# ML estimates for known or invented materials (not simulated directly)

According to ML-r2SCAN, amorphous Se$_{0.64}$Te$_{0.23}$Al$_{0.13}$ (remark: a learned potential made the glass) has an ε(0) of 16.